Machine-learning estimates for real and hypothetical materials (not simulated directly)

TiZn3 in Pm-3m, #221, (221) surface plane by an ML model of the study of adsorption in HSE06 (starting from r2SCAN's structures) => hybrid-DFT (HSE06) adsorption energy for *C 2.07 eV
Ba2LaPuO6 in P21/c, (010) surface by ML-r2SCAN => O adsorption energy (r2SCAN) 1.49 eV